{"formula": "amorphous Cr54Al46 oxide", "xc": "ML-r2SCAN+rVV10", "remark": "a learned potential made the glass", "formation energy [eV/atom]": -2.55}
{"formula": "P42/mnm CoGa3(100) on Cm ScAl3N4(010) [wurtzite (11-20)]", "xc": "ML-r2SCAN+rVV10", "remark": "this method failed a lab check", "work of separation W_sep [J/m²]": 1.72}